Neural-network predictions for possibly hypothetical materials (not first-principles results).

walstromite (Ca₂BaSi₃O₉), Li substitutional on Ca (LiCa) by ML-r2SCAN with HSE06 band edges (remark: further charges may be stable) -> (0/1-) thermodynamic transition level above the valence band edge 1.72 eV